# Estimates from a network trained on simulations for possibly hypothetical materials (not calculations)

According to ML-r2SCAN+rVV10, Y₂PtSe₄ (P1, #1) (at a temperature of 300 K) has a median speed (heat carriers) of 1.84 km/s.

At the ML-r2SCAN level, BaHfGe₂Te₇ (C2, #5) (at a temperature of 300 K) shows a median speed (heat carriers) of 1.208 km/s.